Estimates for ideal, clean interfaces

crystal; functional; remark; work of separation [J/m²]
Ca (111) deposited on TaN-terminated TaN (10−11) (tungsten carbide structure); ML-r²SCAN+rVV10; this method has passed no lab check, and failed one on pairs that react; 2.7
I4/mcm Nb5Si3 (100) deposited on P4/mmm FePt (001); ML-r²SCAN+rVV10; -; 4.6
Fm-3m CaF2 (110) deposited on Fdd2 PdF4 (110); ML-r²SCAN+rVV10; -; 0.6
P4/mbm Ta3B2 (110) deposited on Im-3m Mo (110); ML-r²SCAN+rVV10; -; 6.8
Pmc21 ScAlN2 (010) [wurtzite (10-10)] deposited on R-3c TeO3 (0001); ML-r²SCAN+rVV10; -; 3.3
Pm-3m SrTl(110) on I-42d AgGaSe2(101); ML-r²SCAN+rVV10; this method failed a lab check: work of separation; 1.3
Pnma CuSbS2 (001) deposited on Cmc21 ZrGeTe4 (010); ML-r²SCAN+rVV10; -; 0.2
Fm-3m Ar (111) deposited on P42/nmc HfO2 (001); ML-r²SCAN+rVV10; -; 0.2
I4/mmm In (101) deposited on R-3m RbNdO2 (10-14); ML-r²SCAN+rVV10; this method failed a lab check: work of separation; 0.6
Ca(001) on SnO2(101) (rutile structure); ML-r²SCAN+rVV10; this method failed a lab check: a work of adhesion's change between two substrates; 3.4
R-3m MgAl2Se4(0001) on P41212 TeO2(110); ML-r²SCAN+rVV10; -; 0.2
P-6m2 TaN (10-10) deposited on Pnma NiSi (111); ML-r²SCAN+rVV10; -; 2.2
Pnma HfSi(210) on Pnna GeAsSe(001); ML-r²SCAN+rVV10; this method failed a lab check: work of separation; 0.9
Pm-3m YPt3 (100) deposited on Pm-3m LaMg (110); ML-r²SCAN+rVV10; -; 4.1
Fddd TiSi2 (001) deposited on Pbam Ti9Se2 (010); ML-r²SCAN+rVV10; -; 2.6
Pm-3m TbZn (110) deposited on P21/m HfTe3 (001); ML-r²SCAN+rVV10; -; 1.6
Im-3m W (111) deposited on P-31m CaSb2O6 (11-20); ML-r²SCAN+rVV10; this method failed a lab check: work of separation; 3.7
Im-3m W (111) deposited on R-3m RbNdSe2 (10-11); ML-r²SCAN+rVV10; this method failed a lab check: work of separation; 1.4
P42/mmc PtS (100) deposited on F-43m ZnTe (110); ML-r²SCAN+rVV10; -; 0.8
P63/mmc Cr2AlC(10-10) on Ibam SiSe2(010); ML-r²SCAN+rVV10; this method failed a lab check: work of separation; 0.8
P63/mmc Pt2B (10-10) deposited on R-3 MnTiO3 (01-12); ML-r²SCAN+rVV10; this method failed a lab check: work of separation; 1.8
Pm-3m VIr3 (111) deposited on Fm-3m CeO2 (110); ML-r²SCAN+rVV10; this method failed a lab check: work of separation; 1.9
CuAu (101) deposited on TaB (101) (CrB type); ML-r²SCAN+rVV10; this method has passed no lab check, and failed one on pairs that react; 3.2
I4/mcm Pt3Ge (101) deposited on Im-3m Cr (100); ML-r²SCAN+rVV10; -; 3.9
P6/mmm NdGa2 (10-12) deposited on Pm-3m TmAu (110); ML-r²SCAN+rVV10; -; 2.1
Fm-3m SrSe (100) deposited on Fm-3m CdO (100); ML-r²SCAN+rVV10; -; 0.7
Cu3Au (111) deposited on KTaO3 (110) (cubic perovskite type); ML-r²SCAN+rVV10; this method failed a lab check: a work of adhesion's change between two substrates; 0.9
Fm-3m Pt(110) on Fm-3m LaBi(100); ML-r²SCAN+rVV10; -; 2.9
Pbcn FeAl3Si2 (001) deposited on P21/c As2Se3 (010); ML-r²SCAN+rVV10; this method failed a lab check: work of separation; 1.2
Immm V3B4 (110) deposited on Cmce Ga (001); ML-r²SCAN+rVV10; -; 2.6
Cmcm CrB (021) deposited on Pm-3m BaNbO3 (111); ML-r²SCAN+rVV10; -; 4.2
CuPd (110) deposited on NiGe (011) (MnP type); ML-r²SCAN+rVV10; this method has passed no lab check, and failed one on pairs that react; 3.1